Estimates for ideal, clean interfaces

{"compound": "Fm-3m PrH2(110) on Pmmn TaNi3(001)", "method": "estimated r2SCAN+rVV10", "work of separation (WoS) [J m-2]": 2.44}
{"compound": "GeO₂ (110) [P4₂/mnm]/GaSb (110) [F4̄3m] junction", "method": "estimated r2SCAN+rVV10", "work of separation (WoS) [J m-2]": 0.9}
{"compound": "P63/mmc Mg(0001) on C2/m AlWO4(20-1)", "method": "estimated r2SCAN+rVV10", "remark": "this method failed a lab check: work of separation", "work of separation (WoS) [J m-2]": 1.81}
{"compound": "BaPd (111) [Cmcm]/CoSi₂ (111) [Fm3̄m] junction", "method": "estimated r2SCAN+rVV10", "work of separation (WoS) [J m-2]": 1.92}
{"compound": "RbN₃ (100) [I4/mcm]/HfO₂ (101) [P4₂/nmc] junction", "method": "estimated r2SCAN+rVV10", "work of separation (WoS) [J m-2]": 0.77}
{"compound": "Mg (0001) [P6₃/mmc]/Nb (100) [Im3̄m] junction", "method": "estimated r2SCAN+rVV10", "work of separation (WoS) [J m-2]": 2.26}
{"compound": "Nb₅Se₄ (100) [I4/m]/BeS (110) [F4̄3m] junction", "method": "estimated r2SCAN+rVV10", "remark": "this method failed a lab check: work of separation", "work of separation (WoS) [J m-2]": 0.67}
{"compound": "Pnma Ba3GeO(010) on R-3m NaInS2(10-14)", "method": "estimated r2SCAN+rVV10", "work of separation (WoS) [J m-2]": 0.7}
{"compound": "R-3m PtCoO2(0001) on P6/mmm YSi2(10-11)", "method": "estimated r2SCAN+rVV10", "work of separation (WoS) [J m-2]": 5.23}
{"compound": "V₃Sb (100) [Pm3̄n]/Fe₂B (001) [I4/mcm] junction", "method": "estimated r2SCAN+rVV10", "work of separation (WoS) [J m-2]": 4.92}
{"compound": "Pt (100) [Fm3̄m]/PrCd (100) [Pm3̄m] junction", "method": "estimated r2SCAN+rVV10", "work of separation (WoS) [J m-2]": 4.85}
{"compound": "La₂BiO₂ (103) [I4/mmm]/YCuS₂ (100) [Pnma] junction", "method": "estimated r2SCAN+rVV10", "remark": "this method failed a lab check: work of separation", "work of separation (WoS) [J m-2]": 0.92}
{"compound": "Ba₂ZrO₄ (001) [I4/mmm]/MgAl₂O₄ (100) [Fd3̄m] junction", "method": "estimated r2SCAN+rVV10", "work of separation (WoS) [J m-2]": 1.46}
{"compound": "Fd-3m ZrMo2(111) on P4/nmm CaHCl(001)", "method": "estimated r2SCAN+rVV10", "remark": "this method failed a lab check: work of separation", "work of separation (WoS) [J m-2]": 0.62}
{"compound": "CuPd (110) on top of Nb-terminated NbB₂ (0001)", "method": "estimated r2SCAN+rVV10", "remark": "this method has passed no lab check, and failed one on pairs that react", "interfacial cleavage energy [J m-2]": 4.76}
{"compound": "I-4 Zr3Te(101) on P6/mmm HfB2(0001)", "method": "estimated r2SCAN+rVV10", "work of separation (WoS) [J m-2]": 5.27}
{"compound": "HfW₂ (110) [Fd3̄m]/CdTe (110) [F4̄3m] junction", "method": "estimated r2SCAN+rVV10", "remark": "this method failed a lab check: work of separation", "work of separation (WoS) [J m-2]": 2.15}
{"compound": "AgLaOS (102) [P4/nmm]/CsPbCl₃ (100) [Pm3̄m] junction", "method": "estimated r2SCAN+rVV10", "work of separation (WoS) [J m-2]": 0.75}
{"compound": "In (110) [I4/mmm]/PrMg₂ (111) [Fd3̄m] junction", "method": "estimated r2SCAN+rVV10", "work of separation (WoS) [J m-2]": 2.04}
{"compound": "ZnGeN₂ (010) [Pna2₁]/CaHCl (001) [P4/nmm] junction", "method": "estimated r2SCAN+rVV10", "work of separation (WoS) [J m-2]": 0.88}
{"compound": "P63/mmc Sm(0001) on P3221 SiO2(01-11)", "method": "estimated r2SCAN+rVV10", "remark": "this method failed a lab check: work of separation", "work of separation (WoS) [J m-2]": 2.1}
{"compound": "F-43m AlP(110) on F-43m GaN(110)", "method": "estimated r2SCAN+rVV10", "work of separation (WoS) [J m-2]": 2.03}
{"compound": "P4/nmm HfSiS(001) on I4/mcm Ni2B(101)", "method": "estimated r2SCAN+rVV10", "work of separation (WoS) [J m-2]": 1.41}
{"compound": "IrO₂ (110) [P4₂/mnm]/HfO₂ (100) [Pca2₁] junction", "method": "estimated r2SCAN+rVV10", "remark": "this method failed a lab check: work of separation", "work of separation (WoS) [J m-2]": 2.22}